| formula | symmetry | case | method | remark | result |
|---|---|---|---|---|---|
| Sr<sub>2</sub>Bi<sub>2</sub>ZnZr<sub>3</sub>O<sub>12</sub> | C2 | (201)-oriented surface | ML-r2SCAN meta-GGA | - | surface energy per unit area 0.99 J m⁻² |
| LiZn<sub>3</sub>PN<sub>4</sub> | P-43m | interstitial hydrogen | ML-r2SCAN with HSE06 band edges | further charges may be stable | (0/+1) thermodynamic transition level above the valence band edge 2.90 eV |
| AgInS<sub>2</sub> | I-42d | neutral silver monovacancy, Ag-rich | ML-r2SCAN meta-GGA | - | defect formation energy 1.05 eV |
| melt-quenched amorphous Ge<sub>0.32</sub>Sb<sub>0.15</sub>Te<sub>0.53</sub> | - | - | ML-r2SCAN+rVV10 | a learned potential made the glass | mass density 5.66 g/cm^3 |